C14H20O4 (P-1, triclinic) by ML-r2SCAN+rVV10 shifted to the HSE06 gap → ideal solar cell efficiency for a 0.5 μm thick absorber with direct absorption only 0.0 %
ZrP2Se6 (R3, rhombohedral) by ML-r2SCAN+rVV10 shifted to the HSE06 gap → ideal solar cell efficiency for a 0.5 μm thick absorber with direct absorption only 14.5 %
Te20H12Cd3N2O12 (P-1, triclinic) by ML-r2SCAN+rVV10 shifted to the HSE06 gap → ideal solar cell efficiency for a 0.5 μm thick absorber with direct absorption only 20.5 %
MgGa6O16 (P2/m, monoclinic) by ML-r2SCAN+U shifted to the HSE06 gap → ideal solar cell efficiency for a 0.5 μm thick absorber with direct absorption only 0.0 %
Ag2GeMnS4 (P21, monoclinic) by ML-r2SCAN shifted to the HSE06 gap → ideal solar cell efficiency for a 0.5 μm thick absorber with direct absorption only 14.7 %
Na2DyScTe4 (P2/m, monoclinic) by ML-r2SCAN+rVV10 shifted to the HSE06 gap → ideal solar cell efficiency for a 0.5 μm thick absorber with direct absorption only 13.7 %
KCa2PuO6 (R3, rhombohedral) by ML-r2SCAN shifted to the HSE06 gap with spin–orbit coupling → ideal solar cell efficiency for a 0.5 μm thick absorber with direct absorption only 2.9 %
SrCu2V2O8 (R-3, rhombohedral) by ML-r2SCAN shifted to the HSE06 gap → ideal solar cell efficiency for a 0.5 μm thick absorber with direct absorption only 0.4 %
GaCrSe3 (Pnma, orthorhombic) by ML-r2SCAN shifted to the HSE06 gap → ideal solar cell efficiency for a 0.5 μm thick absorber with direct absorption only 17.1 %
FrBiCu2Cl6 (R-3, rhombohedral) by ML-r2SCAN shifted to the HSE06 gap with spin–orbit coupling → ideal solar cell efficiency for a 0.5 μm thick absorber with direct absorption only 9.0 %
FrRb2CrH6 (P2, monoclinic) by ML-r2SCAN shifted to the HSE06 gap → ideal solar cell efficiency for a 0.5 μm thick absorber with direct absorption only 0.0 %
ordered Y2Mg0.5Hg0.5Te2Se2 (P1, triclinic) by ML-r2SCAN+rVV10 shifted to the HSE06 gap → ideal solar cell efficiency for a 0.5 μm thick absorber with direct absorption only 19.6 %
PdCl3 (C2/c, monoclinic) by ML-r2SCAN+rVV10 shifted to the HSE06 gap → ideal solar cell efficiency for a 0.5 μm thick absorber with direct absorption only 29.1 %
TlCdO(PO4) (C2/c) by ML-r2SCAN shifted to the HSE06 gap → ideal solar cell efficiency for a 0.5 μm thick absorber with direct absorption only 1.6 %
CrMoF6 (R-3, rhombohedral) by ML-r2SCAN+U shifted to the HSE06 gap → ideal solar cell efficiency for a 0.5 μm thick absorber with direct absorption only 0.2 %
C8H14I2Co2 (Cmce) by ML-r2SCAN+rVV10 shifted to the HSE06 gap → ideal solar cell efficiency for a 0.5 μm thick absorber with direct absorption only 5.8 %